Machine-learning estimates, not calculations

* HfO2 (space group Pca21), Ti on the Hf sublattice paired with substitutional Ta on the Hf site at nearest-neighbour distance: ML-HSE06 (remark: shallow levels aren't counted) thermodynamic charge transition level (0/-1) from the valence band 4.82 eV